At the ML-r2SCAN with HSE06's shift level, amorphous Nb$_{0.73}$Y$_{0.27}$O$_{x}$N$_{y}$ (N/(N+O) = 0.05) (remark: a learned potential made the glass; this method failed a lab check) shows an estimated Tauc optical gap of 4.01 eV. According to ML-r2SCAN with HSE06's shift, amorphous Mg$_{31}$S$_{21}$Se$_{20}$Te$_{28}$ (remark: a learned potential made the glass; this method failed a lab check) has an estimated Tauc optical gap of 1.50 eV. According to ML-r2SCAN with HSE06's shift, amorphous Ge$_{26}$Sb$_{5}$Se$_{69}$ (remark: a learned potential made the glass; this method failed a lab check) has an estimated Tauc optical gap of 1.68 eV. At the ML-r2SCAN with HSE06's shift level, amorphous Sb$_{44}$Se$_{18}$Te$_{38}$ (remark: a learned potential made the glass; this method failed a lab check) shows an estimated Tauc optical gap of 0.73 eV. At the ML-r2SCAN with HSE06's shift level, amorphous As44S56 (remark: a learned potential made the glass; this method failed a lab check) shows an estimated Tauc optical gap of 1.98 eV. According to ML-r2SCAN with HSE06's shift, amorphous Hf53Zr33Al14 oxide (remark: a learned potential made the glass; this method failed a lab check) has an estimated Tauc optical gap of 5.31 eV. According to ML-r2SCAN with HSE06's shift, amorphous Ti47Al37Hf16 oxide (remark: a learned potential made the glass; this method failed a lab check) has an estimated Tauc optical gap of 4.21 eV. According to ML-r2SCAN with HSE06's shift, amorphous Ge$_{18}$S$_{55}$Sb$_{27}$ (remark: a learned potential made the glass; this method failed a lab check) has an estimated Tauc optical gap of 1.35 eV. According to ML-r2SCAN with HSE06's shift, non-crystalline Al-B-O (cation ratio Al:B = 63:37) (remark: a learned potential made the glass; this method failed a lab check) has an estimated Tauc optical gap of 6.38 eV. According to ML-r2SCAN with HSE06's shift, amorphous In32Si38Ge30 (remark: a learned potential made the glass; this method failed a lab check) has an estimated Tauc optical gap of 0.59 eV. At the ML-r2SCAN with HSE06's shift level, amorphous Fe$_{9}$Hf$_{36}$Sb$_{48}$W$_{7}$ (remark: a learned potential made the glass; this method failed a lab check) shows an estimated Tauc optical gap of 1.93 eV. At the ML-r2SCAN with HSE06's shift level, amorphous Al$_{0.95}$Zr$_{0.05}$O$_{x}$N$_{y}$ (N/(N+O) = 0.41) (remark: a learned potential made the glass; this method failed a lab check) shows an estimated Tauc optical gap of 4.22 eV. At the ML-r2SCAN with HSE06's shift level, amorphous Al$_{0.65}$Si$_{0.23}$Sr$_{0.12}$O$_{1.555}$ (remark: a learned potential made the glass; this method failed a lab check) shows an estimated Tauc optical gap of 5.88 eV. According to ML-r2SCAN with HSE06's shift, amorphous Ti$_{0.48}$Ta$_{0.26}$La$_{0.26}$O$_{2}$ (remark: a learned potential made the glass; this method failed a lab check) has an estimated Tauc optical gap of 4.35 eV. According to ML-r2SCAN with HSE06's shift, amorphous Al$_{46}$Ga$_{8}$S$_{26}$Zn$_{20}$ (remark: a learned potential made the glass; this method failed a lab check) has an estimated Tauc optical gap of 1.85 eV. At the ML-r2SCAN with HSE06's shift level, amorphous Si88Ta12 oxynitride with 23% N (remark: a learned potential made the glass; this method failed a lab check) shows an estimated Tauc optical gap of 4.25 eV. According to ML-r2SCAN with HSE06's shift, amorphous As33Ge46Se21 (remark: a learned potential made the glass; this method failed a lab check) has an estimated Tauc optical gap of 0.56 eV. At the ML-r2SCAN with HSE06's shift level, amorphous Al56Si35Ti9 oxide (remark: a learned potential made the glass; this method failed a lab check) shows an estimated Tauc optical gap of 4.42 eV. At the ML-r2SCAN with HSE06's shift level, amorphous As$_{36}$Se$_{18}$Te$_{46}$ (remark: a learned potential made the glass; this method failed a lab check) shows an estimated Tauc optical gap of 0.82 eV. According to ML-r2SCAN with HSE06's shift, amorphous Ge$_{0.83}$Ti$_{0.17}$O$_{2}$ (remark: a learned potential made the glass; this method failed a lab check) has an estimated Tauc optical gap of 4.95 eV. At the ML-r2SCAN with HSE06's shift level, amorphous Si$_{0.63}$La$_{0.27}$In$_{0.1}$O$_{1.815}$ (remark: a learned potential made the glass; this method failed a lab check) shows an estimated Tauc optical gap of 5.94 eV. At the ML-r2SCAN with HSE06's shift level, amorphous Hf$_{0.65}$Zr$_{0.22}$Al$_{0.13}$O$_{1.935}$ (remark: a learned potential made the glass; this method failed a lab check) shows an estimated Tauc optical gap of 5.36 eV. According to ML-r2SCAN with HSE06's shift, amorphous Al$_{0.86}$Pb$_{0.14}$O$_{1.43}$ (remark: a learned potential made the glass; this method failed a lab check) has an estimated Tauc optical gap of 4.40 eV. According to ML-r2SCAN with HSE06's shift, amorphous Mg$_{13}$Si$_{70}$Sn$_{17}$ (remark: a learned potential made the glass; this method failed a lab check) has an estimated Tauc optical gap of 1.07 eV.